About these data: all values are estimated by a machine-learned model of the named method and are neither calculated nor measured. Some random noise has been added.

At the ML-estimated HSE level, the trapping energy (energy released when the neutral cluster binds one more neutral interstitial) for one S atom in an interstitial position added to a monovacancy with two Te substituted in its first shell in Si-I is 3.3 eV.
For the dopant segregation energy (best interface site relative to the semiconductor interior, negative if the interface is preferred) of an interstitial Cu atom at an interface site in the LaSi/Ge (110) stack (remark: an idealized interface), ML-estimated r²SCAN yields -1.9 eV.
For a system consisting of TaC (001) covered first with 3.7 O atoms per square nanometre and then with Sn (100) (remark: this method has passed no lab check, and failed one on pairs that react), the ML-estimated r2SCAN+rVV10 relaxed adhesion energy (work per area to split the interface, minimized over which surface keeps the impurity) is about 0.86 J/m^2.
For the Pd (111)/tetragonal zirconia-structured HfO2 (101) stack with 2.2 atoms/nm² of B between the layers (remark: not checked against measurements), the ML-estimated r²SCAN relaxed separation energy per unit area is 1.4 J/m^2.
The ML-estimated r²SCAN prediction for the bulk-to-interface transfer energy (dopant energy at the best interface site minus that in the semiconductor) of an interface between Al0.7Ca0.3O1.35 and SiGe3 (001) containing substitutional In on the Si site (remark: an idealized interface; a learned potential made the glass) is -0.3 eV.
